Calculated results with some random noise added

At the approximate DFT-HSE06 level, a hafnium vacancy paired with the lithium interstitial in monoclinic hafnia (remark: the host may rearrange around v_Hf–Li_i(+2); a lower state of v_Hf–Li_i(+2) may be missing; v_Hf(+1) can rearrange into a lower defect; the host may rearrange around v_Hf(+1); a lower state of v_Hf(+1) may be missing) shows a binding energy for V(Hf)¹⁺ + Liᵢ¹⁺ -> (V(Hf)-Liᵢ)²⁺ (isolated defects minus complex) of 1.7 eV.